Values estimated by a neural network (not first-principles results).

## orthorhombic Al3Si [Pmma], Al_Si + Si_Al antisite pair, charge: 0
ML-r²SCAN results
energy to exchange two nearby atoms: 0.15 eV

## beta-V3S, S/V site exchange, charge: 0
ML-r²SCAN results
energy to exchange two nearby atoms: 3.25 eV

## cubic double perovskite Sr2NiMoO6, Mo_Ni + Ni_Mo antisite pair, charge: 0
ML-r²SCAN+U results
energy to exchange two nearby atoms: 3.02 eV

## hexagonal NiGeAs [P-62m], Ni_Ge + Ge_Ni antisite pair, charge: 0
ML-r²SCAN results
energy to exchange two nearby atoms: 1.72 eV

## rhombohedral BiInSe3 [R3m], Bi_In + In_Bi antisite pair, charge: 0
ML-r²SCAN results
energy to exchange two nearby atoms: 0.17 eV

## monoclinic GaHoO3 [C2/m], Ho_Ga + Ga_Ho antisite pair, charge: 0
ML-r²SCAN results
energy to exchange two nearby atoms: 2.37 eV

## LiBiGe3Te5 [C2/m], Li and Ge on each other's sites, charge: 0
ML-r²SCAN+rVV10 results
energy to exchange two nearby atoms: 0.05 eV

## tetragonal ordered InP0.5As0.5 [P-4m2], As_P + P_As antisite pair, charge: 0
ML-r²SCAN+rVV10 results
energy to exchange two nearby atoms: -0.01 eV